Ti2RuB2 (space group No. 127); ML-r2SCAN meta-GGA; plasma frequency 3.0 eV
Hf4VBi2 (space group I4/mcm); ML-r2SCAN meta-GGA; plasma frequency 2.0 eV
MnGeGa2 (space group No. 59); ML-r2SCAN meta-GGA; plasma frequency 3.8 eV
Y9Mg3Co16Ge4 (space group No. 123); ML-r2SCAN meta-GGA; plasma frequency 2.0 eV
YTa9GeC10 (space group P-1); ML-r2SCAN meta-GGA; plasma frequency 3.8 eV
SrY5HfBi4 (space group No. 183); ML-r²SCAN+rVV10; plasma frequency 2.0 eV
Ca6ZnGa (space group No. 11); ML-r2SCAN meta-GGA; plasma frequency 2.2 eV
ZrTi5Cu3Ni3 (space group No. 65); ML-r2SCAN meta-GGA; plasma frequency 2.8 eV